Rough figures, taken from calculations and perturbed at random.

[approximate HSE06 (Ansatz, unrelaxed)] The energy of segregation from the bulk for the P-for-Si substitution at plane 5, site 1 (4-fold coordinated by Si) in a-Co$_{0.50}$Si$_{0.50}$-on-Si contact sample 1 is -0.7 eV.
Applied to an interfacial Ga_Ge or Ga_Si defect in the Si$_{0.5}$Ge$_{0.5}$/Si(001) heterostructure (1.69×10¹⁴ cm⁻²) (remark: the alloy is an ordered stand-in), approximate r²SCAN gives the segregation energy from bulk Si$_{0.5}$Ge$_{0.5}$ as 0.08 eV.
Evaluating the segregation energy from bulk GaAs for the In$_{0.5}$Ga$_{0.5}$P/GaAs(001) heterojunction with an interfacial Cu interstitial (1.56×10¹⁴ cm⁻²) with approximate HSE06 gives -0.1 eV.
The approximate PBE0 data give the (1+/2+) charge transition level above the VBM for the tin–oxygen complex (Sn$_\text{In}$–O$_\text{i}$) in bixbyite indium oxide as 0.93 eV.
Note that the approximate r2SCAN+rVV10 rigid work of separation for monolayer ZrNCl contacted by NiSi$_2$(111) is about 0.66 J/m^2.
Evaluating the energy of the lowest-lying structure found with net charge 0 and pair distance 3.9 Å, referenced to the closest pair for the nitrogen–zirconium complex (NO–ZrSc) in cubic scandium oxide (Ia-3) with approximate r²SCAN gives about 0.29 eV.
Here the segregation energy from bulk GaAs for the Sn-for-Ga or Sn-for-In substitution at the heterointerface of In$_{0.25}$Ga$_{0.75}$As on (001)-oriented GaAs (1.56×10¹⁴ cm⁻²) is given by approximate r²SCAN as -0.09 eV.
Within the approximate r²SCAN approximation, the migration energy (E$_m$) parallel to [0 0 1] for tungsten hopping between interstitial positions in germanium dioxide (P4$_2$/mnm, rutile, q = +6) (remark: r2SCAN's barrier changed by -0.87 eV from the smaller supercell to the larger, so it may not be converged in the cell's size; In r2SCAN a form with the displaced host atom further from the guest, or the host further rearranged, lies up to 0.9 eV below the lowest compact form) takes the value about 1.46 eV.
For the aluminum–carbon complex (AlB–CB) in h-boron nitride (P6$_3$/mmc), the pair binding energy for neutral defects (> 0 is attractive) at the approximate HSE06 level of theory is 0.17 eV.
The approximate r²SCAN data give the unrelaxed work of adhesion for HfO$_2$ with a crystalline Hf$_3$Nb metal gate (remark: a learned potential made the glass) as about 3.87 J/m^2.
In approximate r2SCAN (VASP, relaxed, cells: 2, spin orbit: False), the change in electron barrier height (ΔΦ$_B$,n) associated with Sb for Si in plane 2 (site 1, with 4 Si as neighbours) at a contact of amorphous Mo0.33Si0.67 on Si, sample 4 is about -0.29 eV.
For the oxygen–oxygen complex (OAs–OAs) in ZB gallium arsenide (remark: the host may rearrange around O_As–O_As(0); the host may rearrange around O_As(-1)), the approximate HSE06 pair binding energy for Fermi level at the conduction band minimum (> 0 is attractive) is 0.65 eV.
This section concerns the TiPtGe(100) (F-43m)/Cu$_2$CdGeSe$_4$(001) (I-42m) heterointerface, whose VBO (film − the substrate) in approximate r2SCAN+rVV10 with HSE06 band edges is about 0.86 eV.
